| formula | symmetry | theory | result |
|---|---|---|---|
| Sr$_{2}$YZn$_{3}$Sn$_{4}$ | P$\bar{4}$m2, No. 115 | ML-r2SCAN | reflectance (λ = 633 nm) 52 % |
| Sr$_{8}$Pd$_{4}$Sc$_{3}$O$_{18}$ | Pm$\bar{3}$m, No. 221 | ML-r2SCAN | cell volume per atom 14 Å^3/atom |
| Mg$_{2}$(CO$_{3}$)F$_{2}$ | P2, No. 3 | ML-r2SCAN shifted to the HSE06 gap with spin–orbit coupling | estimated optical absorption onset relative to E$_{g}$ 0.46 eV |
| orthorhombic Ni₄SiTb | Cmmm | ML-r2SCAN | resistivity–mean free path product (ρλ) 11 ×10⁻¹⁶ Ω m² |